Properties predicted by machine learning for real and hypothetical materials (not calculations).

ML-r²SCAN+rVV10 gives tetragonal MgNa₂F₄ (I4/mmm) an energy of formation including the spin-orbit interaction of -3.32 eV/atom. ML-DFT-r2SCAN predicts that tetragonal PtZn₂Ag₉ (P4/mmm) has an energy of formation including the spin-orbit interaction of -0.04 eV/atom.